Estimates for ideal, clean interfaces

Task: estimate the estimated r²SCAN+rVV10 result for a PbSe (111) [Fm-3m]/C (111) [Fd-3m] junction.
Answer: ideal work of separation (W_sep) 1.27 J m-2

Task: estimate the estimated r²SCAN+rVV10 result for a PtSe2 (0001) [P-3m1]/Ni5Ge3 (100) [C2] junction.
Answer: ideal work of separation (W_sep) 1.35 J m-2

Q: What does estimated r²SCAN+rVV10 give for a TlBiS2 (10-14) [R-3m]/VS4 (11-1) [C2/c] junction?
A: The ideal work of separation (W_sep) is 0.33 J m-2.

Q: What does estimated r²SCAN+rVV10 give for an AlTi4N3 (0001) [P63/mmc]/Pr2O2Te (101) [I4/mmm] junction (remark: this method failed a lab check: work of separation)?
A: The ideal work of separation (W_sep) is 1.61 J m-2.

Q: What does estimated r²SCAN+rVV10 give for a LaPt2 (110) [Fd-3m]/AlP (110) [F-43m] junction (remark: this method failed a lab check: work of separation)?
A: The ideal work of separation (W_sep) is 2.04 J m-2.

Task: estimate the estimated r²SCAN+rVV10 result for a SiO2 (100) [I-42d]/ZnCO3 (10-14) [R-3c] junction.
Answer: ideal work of separation (W_sep) 1.54 J m-2

Task: estimate the estimated r²SCAN+rVV10 result for a Ni3Se2 (01-12) [R32]/TiAlN2 (001) [P4/mmm] [rock salt (100)] junction.
Answer: ideal work of separation (W_sep) 1.18 J m-2

Task: estimate the estimated r²SCAN+rVV10 result for a Ge (110) [Fd-3m]/SiSe2 (100) [Ibam] junction.
Answer: ideal work of separation (W_sep) 0.22 J m-2

Q: What does estimated r²SCAN+rVV10 give for a Mo5Ge3 (101) [I4/mcm]/Zr3O (0001) [R-3c] junction?
A: The ideal work of separation (W_sep) is 4.23 J m-2.

Task: estimate the estimated r²SCAN+rVV10 result for a Nb (110) [Im-3m]/CdAs2O6 (10-10) [P-31m] junction (remark: this method failed a lab check: work of separation).
Answer: ideal work of separation (W_sep) 4.76 J m-2

Q: What does estimated r²SCAN+rVV10 give for an YZn (100) [Pm-3m]/Pb (100) [Fm-3m] junction?
A: The ideal work of separation (W_sep) is 2.18 J m-2.

Task: estimate the estimated r²SCAN+rVV10 result for a Ti2AlN (0001) [P63/mmc]/Au2O3 (010) [Fdd2] junction (remark: this method failed a lab check: work of separation).
Answer: ideal work of separation (W_sep) 8.44 J m-2